Estimated by a model fitted to DFT

At the ML-HSE06 level, an extra Fe atom between lattice sites next to substitutional Ba on the Al site in theta-Al2O3 (remark: shallow levels aren't counted) shows a ε(+1/0) above the valence band maximum of 2.81 eV.
According to ML-HSE06, Li on Hf's site next to Lu on Hf's site in m-HfO2 (remark: shallow levels aren't counted) has a thermodynamic 0/-1 level above the valence band of 1.06 eV.